Estimated by a model fitted to DFT

formula, functional, remark, ideal work of separation [J/m^2]
P63/mmc V2AlC(0001) on Pnma LaGaO3(110), estimated r²SCAN+rVV10, this method failed a lab check: work of separation, 3
TaN(10-10) (P-62m)/Gd3GaO6(110) (Cmc21) junction, estimated r²SCAN+rVV10, this method failed a lab check: work of separation, 2.5
C(0001) (P63/mmc)/MoSe2(0001) (P63/mmc) junction, estimated r²SCAN+rVV10, this method failed a lab check: work of separation, 0.4
P63/mmc V2AlC(0001) on P-62m Pt2Ge(10-11), estimated r²SCAN+rVV10, -, 4.8
NaHoS2(0001) (R-3m)/BAs(111)B (F-43m) junction, estimated r²SCAN+rVV10, -, 0.7
V3S(101) (I-42m)/Cd(0001) (P63/mmc) junction, estimated r²SCAN+rVV10, -, 1.9
PdCoO2(01-12) (R-3m)/NiSi2(111) (Fm-3m) junction, estimated r²SCAN+rVV10, -, 2.2
TiTc(110) (Pm-3m)/TaRu(101) (P4/mmm) junction, estimated r²SCAN+rVV10, -, 6.2
P63/mmc Nb4AlC3(0001) on Pm-3m LaCd(100), estimated r²SCAN+rVV10, -, 2.6
IrGe(011) (Pnma)/PdTe2(0001) (P-3m1) junction, estimated r²SCAN+rVV10, -, 1.2
VN(100) (Fm-3m)/Ag2SO4(111) (Fddd) junction, estimated r²SCAN+rVV10, this method failed a lab check: work of separation, 0.8
Pm-3n W(110) on P3221 SiO2(01-11), estimated r²SCAN+rVV10, this method failed a lab check: work of separation, 2.4
C2/c Ba2ZnO3(001) on F-43m ZnSe(110), estimated r²SCAN+rVV10, -, 1.2
Cr(100) (Im-3m)/YMg(100) (Pm-3m) junction, estimated r²SCAN+rVV10, -, 2.2
TiC(100) (Fm-3m)/Hf2N2S(0001) (P-3m1) junction, estimated r²SCAN+rVV10, this method failed a lab check: work of separation, 1.8
Ta(110) (Im-3m)/SnO(001) (P4/nmm) junction, estimated r²SCAN+rVV10, this method failed a lab check: work of separation, 1.5